# Learned estimates of DFT results for materials that may not exist (not calculations)

Within ML-r²SCAN+rVV10, glassy 48.2HfO2·23.4Al2O3·18.4Nb2O5·9.9ZnO (remark: a learned potential made the glass) is found to have a density of 6.1 g/cm³. amorphous Co83Ge17 oxide was studied in ML-r²SCAN+rVV10 (remark: a learned potential made the glass), where its density equals 5.3 g/cm³. amorphous P88Ta8B4 was studied in ML-r²SCAN (remark: a learned potential made the glass), where its density equals 4.0 g/cm³. Within ML-r²SCAN+rVV10, amorphous Si66Ca23Y11 oxynitride with 33% N (remark: a learned potential made the glass) is found to have a density of 3.1 g/cm³. Within ML-r²SCAN+rVV10, amorphous Te82Si13Al5 oxide (remark: a learned potential made the glass) is found to have a density of 5.1 g/cm³. Within ML-r²SCAN+rVV10, glassy 32.1Al2O3·57.1SiO2·10.7B2O3 (remark: a learned potential made the glass) is found to have a density of 2.5 g/cm³. Within ML-r²SCAN+rVV10, glassy Ge31Si39Te16Se14 (remark: a learned potential made the glass) is found to have a density of 4.2 g/cm³. Within ML-r²SCAN+rVV10, glassy 56.9Nb2O5·37.4SnO2·5.7Ga2O3 (remark: a learned potential made the glass) is found to have a density of 4.7 g/cm³.